Estimated by a model fitted to DFT

crystal  system  theory  remark  +3/+2 thermodynamic level (from VBM) [eV]
monoclinic HfO2  first-neighbour pair formed by Y on the Hf sublattice and the Cr_i defect  ML-predicted HSE06  shallow levels aren't counted  1.31